Every entry in this file is a machine-learned estimate of what the listed functional would return, not a calculated or measured result. Some random noise has been added.

For reference, the ML-estimated HSE06 pairing energy (isolated neutral defects minus neutral pair, positive if bound) for the H interstitial and substitutional Sb on the Se site in adjacent positions in the bulk 2H-WSe2 lattice is 1.1 eV.
Checked the ML-estimated r2SCAN separation energy per unit area (after relaxation, impurity kept on the side that minimizes the energy) for the K(110)-on-B-ended CuAl2-type Ta2B(001) interface carrying Cl at an areal density of 12.0 nm^-2 (remark: not checked against measurements) and got 0.0 J/m².
With ML-estimated HSE06, the binding energy for monoclinic HfO2 with a single Hf vacancy sitting right next to C occupying one O site (remark: all defects neutral) is 6.6 eV.
For Ta(110) deposited over H at 2/3 monolayer coverage on Fe2P-type Pd2Si(10-11) (remark: this method has passed no lab check, and failed one on pairs that react), ML-estimated r2SCAN+rVV10 gives the work of separation (relaxed separated slabs minus the joined interface, per unit area, with the impurity on its preferred side) as 2.7 J/m².
